Estimates for ideal, clean interfaces

Crystal	Theory	Remark	Ideal work of separation [J/m²]
Cu (111) on top of Pt2Si (101)	surrogate r2SCAN+rVV10	-	2.94
Ta5N6 (0001) on top of GeF2 (101)	surrogate r2SCAN+rVV10	this method failed a lab check: work of separation	2.44